Estimates for ideal, clean interfaces

crystal  theory  work of separation [J/m²]
F-43m ZnTe(110) on Fm-3m KBr(100)  surrogate r2SCAN+rVV10  0.16